Al2S6Zn3 (space group Cm), (130) face by ML-r2SCAN+rVV10 → surface energy per unit area 0.72 J m-2
Cd2Mg3O5 (space group P6_3/mmc), (10-10) face by ML-DFT-r2SCAN → surface energy per unit area 1.05 J m-2
Pbam PbZrO3(001) on P21/c La2Si2O7(011) by ML-r2SCAN+rVV10 with HSE06 band edges → barrier height for holes going from PbZrO3 to La2Si2O7 0.95 eV
YB7P7N (space group C2/m), (001) surface by ML-DFT (LDA) → E_vac − E_VBM 4.31 eV